Properties predicted by machine learning for materials that may not exist

- rhombohedral Cs4 F6 Mg1 (space group R3̄c, no. 167): ML-r²SCAN hole effective mass 15.9 m_e
- PbBAsS4 (space group P21): ML-r²SCAN+rVV10 hole effective mass 1.72 m_e
- Y2GeMoO8 (space group I-4): ML-r²SCAN hole effective mass 5.0 m_e
- C21H14N2O (space group P21): ML-r²SCAN+rVV10 hole effective mass 7.8 m_e
- Mg8Si3P5H7 (space group I-4): ML-r²SCAN+rVV10 hole effective mass 1.38 m_e
- triclinic C₁₄H₁₄N₂O₄P (space group P1̄, no. 2): ML-r²SCAN+rVV10 hole effective mass 10.3 m_e
- Nd2MgNiO6 (space group P21/c): ML-r²SCAN hole effective mass 3.5 m_e
- triclinic F5 O3 Se1 Sn1 Zn2 (space group P1, no. 1): ML-r²SCAN hole effective mass 6.3 m_e
- cubic C₈H₁₂N₂O₆ (space group P2₁3, no. 198): ML-r²SCAN+rVV10 hole effective mass 17.6 m_e
- triclinic La2 Mg1 O5 Ra1 (space group P1̄, no. 2): ML-r²SCAN hole effective mass 2.87 m_e
- rhombohedral Ba1 Cr1 Li3 N3 (space group R3̄, no. 148): ML-r²SCAN hole effective mass 4.1 m_e
- C3O7S4Cl (space group C2/c): ML-r²SCAN+rVV10 hole effective mass 5.6 m_e
- cubic Br6 Cs2 Ga1 K1 (space group Fm3̄m, no. 225): ML-r²SCAN+rVV10 hole effective mass 2.23 m_e
- trigonal Cd4 Mg2 Na1 Te8 Y1 (space group P3̄m1, no. 164): ML-r²SCAN+rVV10 hole effective mass 0.73 m_e
- trigonal Mg1 Mo1 O6 Ti1 (space group P312, no. 149): ML-r²SCAN hole effective mass 2.20 m_e
- orthorhombic Na2 Pd1 S2 (space group Immm, no. 71): ML-r²SCAN+rVV10 hole effective mass 1.43 m_e